ML estimates for materials that may not exist (not simulated directly):

(101)-oriented Sc$_3$Ge$_2$ surface (I4/mcm) by ML-r²SCAN -> work function 3.62 eV
(10$\bar{1}$1)-oriented Sr$_2$Mg$_{12}$Sn$_7$ surface (P$\bar{6}$) by ML-GGA-PBEsol -> work function 3.59 eV